Estimated by a model fitted to DFT

[estimated r2SCAN] rutile GeO2, Nb in interstitial configuration, q = +5: rate-limiting migration barrier = 1.55 eV
[estimated HSE06] hafnon, HfSiO4, Be substituting for Hf paired with Mg substituting for Hf: complex binding energy for total charge -4 = -1.13 eV
[ML-estimated HSE06] ZB GaAs, one In atom in place of a host Ga atom immediately neighbouring F on the As sublattice (remark: shallow levels aren't counted): 0/-2 level, VBM-referenced = 1.29 eV
[ML-HSE06] 2H-WS2, Hf on W's site next to N on S's site: binding energy, neutral complex from neutral partners = 0.36 eV
[estimated r2SCAN] SnO [P4/nmm], vacancy-mediated Te diffusion, tetragonal, on O's site, paired with a vacancy of O, charge 0: migration energy = 2.13 eV
[estimated HSE06] bixbyite In2O3 [Ia-3], one O atom in an interstitial position paired with C at a site normally held by O at nearest-neighbour distance (remark: shallow levels aren't counted): (+4/+2) level measured from the valence band maximum = 1.83 eV
[surrogate HSE06] 4H-SiC, complex of Ge substituting for Si and substitutional Zn on the Si site at nearest-neighbour separation: complex binding energy for total charge +1 = -0.08 eV
[ML-estimated HSE06] silicon, nearest-neighbour configuration of one Cu atom in an interstitial position and Pd substituting for Si: binding energy (positive if they attract) (Pd_Si(0) + Cu_i(+1) → Pd_Si–Cu_i(+1)) = 0.5 eV
[ML-estimated HSE06] alpha-CaF2, complex of Al replacing a Ca atom and a Cl_F substitution: binding energy in the neutral charge state = 0.88 eV
[ML-estimated HSE06] monoclinic HfO2, Na on Hf's site next to interstitial Ni: binding energy of the pair in charge state -3 = 0.84 eV
[ML-predicted HSE06] alpha-Ge, As on the Ge sublattice and Ti at a site normally held by Ge side by side: charge-neutral pair binding energy = 0.22 eV
[ML-predicted HSE06] hexagonal La2O3, complex of tin in place of one lanthanum atom and a vacant lanthanum site: stabilization energy of the pair in Sn_La(-3) + v_La(-3) → Sn_La–v_La(-6) = -0.8 eV
[ML-HSE06] CuAu-I ordered InGaAs2 [P-4m2], empty As lattice site as a nearest neighbour of Ca at a site normally held by In, an ordered alloy: binding energy, neutral complex from neutral partners = 1.31 eV
[ML-HSE06] wurtzite ZnO [P63mc], Mg on Zn's site next to N on O's site (remark: shallow levels aren't counted): thermodynamic charge transition level (0/-1) from the valence band = 1.56 eV
[ML-predicted HSE06] monoclinic ZrO2, first-neighbour pair formed by an interstitial N atom and substitutional N on the O site (remark: shallow levels aren't counted): depth of the 0/-2 level below the CBM = 1.96 eV
[ML-predicted HSE06] rhombohedral LaAlO3 [R-3c], complex of Na in place of one Al atom and Sb on the Al site: binding energy associated with Na_Al(-2) + Sb_Al(0) → Na_Al–Sb_Al(-2) = 0.15 eV